ML estimates for known or invented materials (not first-principles results)

ML-r2SCAN+rVV10 gives CsC$_2$N$_2$Br (No. 8) a mean electron mass of 1.97 m_e.

ML-r2SCAN+rVV10 gives NbSr$_2$Na$_3$Te$_6$ (No. 12) a mean electron mass of 0.86 m_e.

ML-r2SCAN+rVV10 gives CsSbCl4 (C2/c) a mean electron mass of 1.82 m_e.

ML-r2SCAN+rVV10 gives CaHgI₄ (C2/m, No. 12) a mean electron mass of 0.48 m_e.

ML-r2SCAN gives LaSrNaF$_6$ (No. 143) a mean electron mass of 30 m_e.

ML-r2SCAN+rVV10 predicts that In2Se5 (I4/m) has a mean electron mass of 0.241 m_e.

ML-r2SCAN+rVV10 gives CaBa$_2$Se$_3$ (No. 71) a mean electron mass of 0.42 m_e.

ML-r2SCAN gives Mo$_3$Ag$_2$O$_{10}$ (No. 15) a mean electron mass of 4.2 m_e.

ML-r2SCAN gives Ca2NF (P63) a mean electron mass of 0.46 m_e.

ML-r2SCAN+rVV10 gives TiMoO₄F₂ (P2₁/m, No. 11) a mean electron mass of 1.30 m_e.

ML-r2SCAN+rVV10 predicts that C$_{18}$H$_{12}$Cl$_2$N$_2$O (No. 2) has a mean electron mass of 6.6 m_e.

ML-r2SCAN+rVV10 predicts that C$_{18}$Li$_{22}$CuN$_4$O$_8$S$_2$ (No. 2) has a mean electron mass of 9.7 m_e.